Task: estimate the ML-HSE06+SOC result for Zn0.0625Cd0.9375Te/In0.8125Ga0.1875Sb on In0.8125Ga0.1875Sb(001) (remark: this method failed a lab check).
Answer: valence band offset (first layer relative to the second layer) -0.68 eV

Q: What does ML-HSE06+SOC give for the interface of InAlP (68.75% In) with InGaAs (62.5% In) on a (001) In0.75Al0.25As substrate (remark: this method failed a lab check)?
A: The valence band offset (first layer relative to the second layer) is -0.41 eV.

Q: What does ML-HSE06+SOC give for the interface of GaAsSb (93.75% Sb) with Al0.5Ga0.5As0.625Sb0.375 on a (001) In0.875Al0.125As substrate (remark: this method failed a lab check)?
A: The valence band offset (first layer relative to the second layer) is 0.43 eV.

Q: What does ML-HSE06+SOC give for Al0.3125Ga0.6875As0.3125Sb0.6875/Al0.0625Ga0.9375Sb on Al0.25Ga0.75Sb(110) (remark: this method failed a lab check)?
A: The valence band offset (first layer relative to the second layer) is -0.18 eV.

Q: What does ML-HSE06+SOC give for the interface of SiGe (12.5% Ge) with AlAsP (25% P) on a (001) AlAs substrate (remark: this method failed a lab check)?
A: The valence band offset (first layer relative to the second layer) is 0.62 eV.

Q: What does ML-HSE06+SOC give for In0.5Ga0.5As0.9375Sb0.0625/In0.125Al0.875As0.375Sb0.625 on InP(001) (remark: this method failed a lab check)?
A: The valence band offset (first layer relative to the second layer) is -0.13 eV.

Q: What does ML-HSE06+SOC give for the interface of GaSb with InAlAs (12.5% In) on a (110) GaAs substrate (remark: this method failed a lab check)?
A: The valence band offset (first layer relative to the second layer) is 1.60 eV.

Task: estimate the ML-HSE06+SOC result for InP/AlAs on GaAs(001) (remark: this method failed a lab check).
Answer: valence band offset (first layer relative to the second layer) 0.25 eV